Machine-learning estimates, not calculations

surrogate HSE06 predicts that Ta on Mo's site next to interstitial N in 2H-MoS2 [P63/mmc] has a stabilization energy of the pair in Ta_Mo(-1) + N_i(+1) → Ta_Mo–N_i(0) of 0.78 eV.

surrogate HSE06 predicts that Cl in place of one C atom paired with Sc substituting for Si in 4H-SiC has a binding energy evaluated at mid-gap of 2.28 eV.

estimated HSE06 predicts that Se on the As sublattice next to interstitial C in zinc-blende GaAs [F-43m] (remark: shallow levels aren't counted) has a +1/0 level below the conduction band minimum of 0.66 eV.

ML-predicted HSE06 gives N on O's site next to interstitial Zr in monoclinic ZrO2 (remark: shallow levels aren't counted) a thermodynamic +2/+1 level above the valence band of 3.63 eV.

ML-predicted HSE06 gives sulfur at an oxygen site paired with an iron interstitial in polar orthorhombic HfO2 an energy released by the reaction S_O(+2) + Fe_i(+3) → S_O–Fe_i(+5) of -0.59 eV.

estimated HSE06 gives Ti on Ga's site next to a vacancy of P in 3C-GaP a binding energy (positive if they attract) (Fermi level at the conduction band's bottom) of 0.83 eV.

ML-HSE06 gives a Sr_Al substitution next to a N interstitial in wurtzite AlN [P63mc] (remark: shallow levels aren't counted) a thermodynamic +2/+1 level above the valence band of 1.05 eV.

ML-HSE06 gives an extra Cr atom between lattice sites and the N-on-Si substitution on neighbouring sites in diamond cubic Si [Fd-3m] a binding energy in the neutral charge state of 2.1 eV.

estimated HSE06 gives the Fe_Ga-Mo_Ga complex in wurtzite GaN a binding energy (positive if they attract) (Fe_Ga(0) + Mo_Ga(0) → Fe_Ga–Mo_Ga(0)) of 0.48 eV.

ML-HSE06 predicts that the F interstitial as a nearest neighbour of P on the C sublattice in cubic diamond (C) has a binding energy for all-neutral constituents of 5.78 eV.

surrogate HSE06 gives the 0 state of mobile interstitial Al in Si2N2O [Cmc21] (orthorhombic) a migration energy of 1.11 eV.

ML-HSE06 predicts that an extra, interstitial H atom beside substitutional Lu on the Al sublattice in θ-Al2O3 [C2/m] has a binding energy (attraction positive) for Lu_Al(0) + H_i(+1) → Lu_Al–H_i(+1) of 0.2 eV.

surrogate HSE06 gives the W_Hf-Zn_Hf pair in HfZrO4 [Pc] (an ordered alloy) a binding energy (positive if they attract) (W_Hf(+2) + Zn_Hf(0) → W_Hf–Zn_Hf(+2)) of 0.48 eV.

surrogate HSE06 predicts that Ru_i in charge state 0 in ZnO (wurtzite) has a migration barrier of 1.19 eV.

ML-HSE06 predicts that interstitial C next to interstitial Li in A-type La2O3 (remark: shallow levels aren't counted) has a +1/-1 level relative to the VBM of 3.41 eV.

ML-HSE06 predicts that substitutional Si on the N sublattice next to Sr substituting for B in BN [F-43m] (remark: shallow levels aren't counted) has a transition level above valence band (0/-1) of 3.17 eV.

ML-estimated HSE06 gives the Mo_Ga-N_O pair in beta-Ga2O3 a binding energy when E_F lies at the conduction band's bottom of 0.08 eV.

ML-estimated HSE06 predicts that Fe in place of one In atom next to Sn at an In site in CuAu-I ordered InGaAs2 [P-4m2] (an ordered alloy) has a pair binding energy for a Fermi level at mid-gap of 0.19 eV.

surrogate HSE06 gives a tungsten atom occupying a tin site beside a sulfur atom occupying an oxygen site in rutile SnO2 a E_B (neutral) of 0.37 eV.

estimated HSE06 predicts that the 1NN complex of the In_Si substitutional defect with the In-on-Si substitution in β-Si3N4 (remark: shallow levels aren't counted) has a (0/-1) level measured from the valence band maximum of 0.68 eV.

ML-predicted HSE06 predicts that the F_O-Na_i pair in α-quartz SiO2 [P3221] has a binding energy (positive if they attract) (F_O(-1) + Na_i(-1) → F_O–Na_i(-2)) of 0.1 eV.

surrogate HSE06 predicts that substitutional Fe on the In site and the P_In substitutional defect side by side in bixbyite In2O3 [Ia-3] has a binding energy (attraction positive) for Fe_In(-1) + P_In(+2) → Fe_In–P_In(+1) of 1.02 eV.